ML-r2SCAN+rVV10 predicts that OSb₂Sr₄ (001) (space group I4/mmm) (from the bulk band edges) has an ionization potential of 3.81 eV.

ML-hybrid DFT (HSE06) predicts that BaLa₂S₅Zn (101) (space group I4/mcm) (from the bulk band edges) has an ionization potential of 5.98 eV.

ML-hybrid DFT (HSE06) predicts that the (211) surface of CaCoF4 (space group I41/a) (from the bulk band edges) has an ionization potential of 7.91 eV.

ML-DFT (r2SCAN) predicts that BCuSTe (012) (space group I2₁2₁2₁) (from the bulk band edges) has an ionization potential of 4.88 eV.

ML-hybrid DFT (HSE06) gives Bi₂₅GaO₃₉ (112) (space group P1) (from the bulk band edges) an ionization potential of 5.75 eV.

ML-hybrid DFT (HSE06) predicts that the (110) surface of LiNbSiO5 (space group C2/c) (from the bulk band edges) has an ionization potential of 8.90 eV.

ML-hybrid DFT (HSE06) gives Ag₂CaTe₂ (0001) (space group P3̄m1) (from the bulk band edges) an ionization potential of 5.14 eV.

ML-DFT (r2SCAN) gives the (10-110) surface of ZrNBr (space group R-3m) (from the bulk band edges) an ionization potential of 6.20 eV.